ML-r2SCAN predicts that TcCuAu (space group I4mm, no. 107) has a volume-normalized absorption cross section of a small nanosphere in water (400–700 nm) of 11 μm²/μm³.